Estimates for ideal, clean interfaces

Q: What does ML-estimated r2SCAN+rVV10 give for fcc Cu(111) grown on cubic Mg₃NF₃(100) (remark: this method failed a lab check: work of separation)?
A: The work of separation is 1.18 J/m².

Task: estimate the ML-estimated r2SCAN+rVV10 result for α-SnWO₄(010) grown on rock-salt LiF(100).
Answer: work of separation 0.18 J/m²

Q: What does ML-estimated r2SCAN+rVV10 give for bcc Na(110) grown on hexagonal InGaO₃(112̄0) (remark: this method failed a lab check: work of separation)?
A: The work of separation is 2.11 J/m².

Task: estimate the ML-estimated r2SCAN+rVV10 result for cubic NbO(110) grown on brownmillerite-type Ca₂Al₂O₅(010) (remark: this method failed a lab check: work of separation).
Answer: work of separation 1.75 J/m²